Machine-learning estimates (not calculations).

Ni3Sn4 on CdZnTe2(110) / ML-r²SCAN / γ_int 0.82 J/m²
Mo on InGaP2(001) / ML-r²SCAN / γ_int 0.72 J/m²
Ni3Si on top of c-BN (110) / ML-r²SCAN / γ_int 3.86 J/m²
YAs on top of GaN (0001) / ML-r²SCAN / γ_int 1.43 J/m²